Machine-learning estimates, not calculations

formula	theory	remark	interface separation energy [J/m2]
P-6m2 NbN(10-11) on Fm-3m Ba2MgWO6(111)	estimated r2SCAN+rVV10	this method failed a lab check: work of separation	1.97